Rough figures, taken from calculations and perturbed at random

* 4H-SiC (P63mc), B in place of one C atom paired with a C interstitial: approximate HSE06 (remark: B_C–C_i(+1) has rearranged away from the named sites) association energy for B_C(-1) + C_i(+2) → B_C–C_i(+1) 3.53 eV
* monoclinic HfO2, Al on Hf's site next to Al on Hf's site: approximate HSE06 energy gain upon Al_Hf(0) + Al_Hf(0) → Al_Hf–Al_Hf(0) 2.04 eV
* β-Ga2O3, one S atom in place of a host O atom next to Be occupying one Ga site: approximate HSE06 binding energy (positive if they attract) (Fermi level at mid-gap) 0.41 eV